Surrogate-model predictions

monoclinic ZrO2 (P21/c), Ga on O's site next to La on Zr's site
functional: ML-HSE06
binding energy (positive if they attract) (between neutral defects): 3.01 eV